Calculated results with some random noise added

Formula & Space group & Case & Functional & Remark & Result \\
\hline
4H-SiC & P63mc & nearest-neighbor pair of a B atom occupying a C site and a B atom occupying a C site & approximate HSE06 & - & binding energy with pair and constituents neutral 0.61 eV \\
alpha-quartz GeO2 & P3121 & N_O substitutional defect and F substituting for O side by side & approximate HSE06 & F_O–N_O(0) has rearranged away from the named sites & binding energy, neutral complex from neutral partners 4.27 eV \\
monoclinic ZrO2 & - & nearest-neighbour configuration of Cl occupying one O site and substitutional F on the O site & approximate HSE06 & - & defect-pair binding energy for Cl_O(0) + F_O(+1) → Cl_O–F_O(+1) -0.24 eV \\
wurtzite AlN & - & N atom at an interstitial site next to a N atom at an interstitial site & approximate HSE06 & - & binding energy (positive if they attract) (N_i(-1) + N_i(-1) → N_i–N_i(-2)) 0.07 eV \\
beta-Si3N4 & P63/m & Mg atom occupying a Si site paired with a Si atom occupying a N site & approximate HSE06 & - & complex binding energy with E_F at mid-gap 1.86 eV \\
cubic CdTe & - & Cl_Te-In_Cd pair & approximate HSE06 & - & neutral-state association energy 0.49 eV \\
polar orthorhombic HfO2 & - & Ti on Hf's site next to Y on Hf's site & approximate HSE06 & - & energy released by the reaction Ti_Hf(0) + Y_Hf(0) → Ti_Hf–Y_Hf(0) 0.06 eV \\
diamond cubic Si & Fd-3m & Bi at a Si site paired with N substituting for Si & approximate HSE06 & - & pair binding energy at total charge 0 1.94 eV \\
alpha-Al2O3 & R-3c & N on O's site next to interstitial Cu & approximate HSE06 & - & neutral binding energy 5.3 eV \\
cubic GaAs & - & As in place of one Ga atom next to a Cu atom occupying a Ga site & approximate HSE06 & - & binding energy, neutral complex from neutral partners 2.04 eV \\
HfZrO4 & Pc & complex of Y replacing a Hf atom and an Y_Zr substitution, an ordered alloy & approximate HSE06 & - & binding energy for all-neutral constituents 0.75 eV \\
cubic AlAs & - & vacancy on the Al site beside substitutional C on the As sublattice & approximate HSE06 & C_As–v_Al(0) can rearrange into a lower defect; C_As–v_Al can rearrange into a lower defect; v_Al(+1) can rearrange into a lower defect; v_Al can rearrange into a lower defect & binding energy with the Fermi level at the valence band's top -0.01 eV \\
β-Ga2O3 & - & Sn at a site normally held by Ga and one Sn atom in place of a host Ga atom side by side & approximate HSE06 & - & binding energy with the Fermi level at mid-gap -0.24 eV \\
wurtzite ZnO & - & Li on the Zn sublattice immediately neighbouring the Al-on-Zn substitution & approximate HSE06 & Li_Zn probably holds its hole too weakly here & binding energy (positive if they attract) (Fermi level at mid-gap) 0.77 eV \\